Estimates, from a fitted model

For each compound: ML-estimated refractive index; ML-estimated modulus of compression [GPa]; ML-estimated Hill shear modulus [gigapascals]; ML-estimated thermal conductivity k [W/(m K)]; ML-estimated formation enthalpy per atom [eV/at.]
Ca₂HoNbO₆: 2.1 145 78 2.23 -3.43
FeTiTaO₆: 2.4 190 89 3.87 -2.77
Cd₂.₆Fe₀.₄P₂O₈ [P2₁/c, monoclinic]: 1.8 99 37.5 2.24 -2.12
CFeH₂NaO₅: 1.7 59 27.2 3.06 -1.54
Sr₃Cu₂O₅: 2.4 111 64 2.73 -2.20
LiNdSiO₄: 1.8 120 62 2.39 -3.35
ZnAlTiO4(OH): 2.0 131 70 2.91 -2.63
Li3Ti2In3Se10O30: 2.0 38.5 25.9 1.41 -1.50